{"formula": "stack with Al oxide between amorphous SiO2 and amorphous HfO2", "xc": "ML-r2SCAN meta-GGA", "remark": "a learned potential made the glass; this method failed a lab check; the HfO2 is largely crystalline", "ΔV_th [V]": 0.200}